Ru4Al3B2 (111) (space group P4/mmm, tetragonal) by ML-r2SCAN meta-GGA -> E_vac − EF 4.7 eV